Machine-learning estimates, not calculations

We ran surrogate r2SCAN+rVV10 on cubic Cs2TeBr6 (100) on a monoclinic ZnAs2 (100) substrate and found that its work of separation (WoS) is 0.3 J/m².

When cubic CoSi (100) on a tetragonal MnF2 (100) substrate is calculated with surrogate r2SCAN+rVV10 (remark: this method failed a lab check: work of separation), the work of separation (WoS) is 0.7 J/m².

When Cu3Au (111) in contact with Mo-ended Mo3Si (110) is calculated with surrogate r2SCAN+rVV10 (remark: this method has passed no lab check, and failed one on pairs that react), the interfacial cleavage energy is 3.9 J/m².

When α-GaGeTe (0001) on a hexagonal CaAgAs (0001) substrate is calculated with surrogate r2SCAN+rVV10, the work of separation (WoS) is 0.4 J/m².

When Mo(110) on Y-ended YB2(11−21) (aluminium diboride structure) is calculated with surrogate r2SCAN+rVV10 (remark: this method has passed no lab check, and failed one on pairs that react), the interfacial cleavage energy is 2.4 J/m².

We ran surrogate r2SCAN+rVV10 on Al3Sc (111) in contact with YSi (111) (remark: this method has passed no lab check, and failed one on pairs that react) and found that its interfacial cleavage energy is 2 J/m².

We ran surrogate r2SCAN+rVV10 on tetragonal Nb3Si2 (110) on a hexagonal WC (10-10) substrate and found that its work of separation (WoS) is 4.8 J/m².

We ran surrogate r2SCAN+rVV10 on Immm Nb3B4(101) on Ibam Ba2ZnAs2(110) (remark: this method failed a lab check: work of separation) and found that its work of separation (WoS) is 1.9 J/m².